ML-r2SCAN+rVV10 with HSE06 band edges gives orthorhombic LaGaO<sub>3</sub>(100) on a hexagonal CaAgP(10-10) substrate a valence band discontinuity ΔE<sub>v</sub> (positive if higher in the film) of -4.01 eV.
ML-r2SCAN+rVV10 gives Cs<sub>3</sub>Np<sub>3</sub>H<sub>6</sub>Br<sub>8</sub>Cl<sub>16</sub> in Pc an effective mass of electrons of 32 mₑ.
ML-r2SCAN+U gives Sr<sub>2</sub>Mn(PO<sub>4</sub>)<sub>2</sub>·2H<sub>2</sub>O in P-1 (remark: without LO-TO splitting) a highest-frequency Γ mode without LO–TO splitting of 3377 cm-1.
ML-r2SCAN+rVV10 predicts that C14H7N4O12K in P-1 has an effective mass of electrons of 8.8 mₑ.
ML-HSE06 predicts that AuWO4F in C2/m has a predicted band-gap energy of 3.00 eV.
ML-r2SCAN predicts that Ti3Hf on amorphous ZrO2 with 2 O/nm² between them (remark: a learned potential made the glass) has a work of separation W<sub>sep</sub> without relaxation of 4.53 J m-2.
ML-r2SCAN gives LiAlGe4O10 in P2/c (remark: without LO-TO splitting) a highest-frequency Γ mode without LO–TO splitting of 956 cm-1.
ML-r2SCAN predicts that ZrO<sub>2</sub> covered by Rh<sub>3</sub>Ir, with 7 interfacial O atoms per nm² (remark: a learned potential made the glass) has a work of separation W<sub>sep</sub> without relaxation of 1.93 J m-2.